Approximate values from a learned model (not calculations).

ML-r2SCAN run on triclinic ScGa4CoN6 [P-1, triclinic], at T = 300 K finished: τ_median of heat-conducting phonons = 45 ps